{"compound": "intermetallic Ta2RuPd6", "space_group": "No. 12", "method": "ML-DFT (r2SCAN)", "B/G": 2.72}
{"compound": "intermetallic Ca8Mg5In2Ir9", "space_group": "No. 47", "method": "ML-DFT (r2SCAN)", "B/G": 2.12}
{"compound": "MgP4Pd2Rh4", "space_group": "No. 157", "method": "ML-DFT (r2SCAN)", "B/G": 3.54}
{"compound": "intermetallic Zr3Cr8Al", "space_group": "No. 1", "method": "ML-DFT (r2SCAN)", "B/G": 1.46}
{"compound": "SrY7Ni9Pt7Rh7", "space_group": "No. 65", "method": "ML-DFT (r2SCAN)", "B/G": 2.41}
{"compound": "intermetallic Hf8RhCu3", "space_group": "No. 123", "method": "ML-DFT (r2SCAN)", "B/G": 2.22}
{"compound": "intermetallic Zr3Co2Zn3", "space_group": "No. 123", "method": "ML-DFT (r2SCAN)", "B/G": 2.38}
{"compound": "chromium germanide (CrGe)", "space_group": "No. 191", "method": "ML-DFT (r2SCAN)", "B/G": 1.163}
{"compound": "barium calcium cadmium sulfide (BaCa2CdS4)", "space_group": "No. 63", "method": "ML-DFT (r2SCAN)", "B/G": 1.87}
{"compound": "Zr8Ti3Zn12SnN24", "space_group": "No. 12", "method": "ML-DFT (r2SCAN)", "B/G": 2.08}
{"compound": "yttrium protactinium selenide (YPaSe4)", "space_group": "No. 12", "method": "ML-r2SCAN+rVV10", "B/G": 1.82}
{"compound": "barium aluminum telluride (BaAl2Te4)", "space_group": "No. 97", "method": "ML-r2SCAN+rVV10", "B/G": 1.59}
{"compound": "Ba2Sr6Si2Pd2Se13", "space_group": "No. 99", "method": "ML-r2SCAN+rVV10", "B/G": 1.92}
{"compound": "Sr3H2O8", "space_group": "No. 166", "method": "ML-r2SCAN+U", "B/G": 2.44}
{"compound": "MgRhIn", "space_group": "P4/nmm", "method": "ML-DFT (r2SCAN)", "B/G": 2.15}
{"compound": "intermetallic La2ScAl", "space_group": "No. 129", "method": "ML-DFT (r2SCAN)", "B/G": 1.64}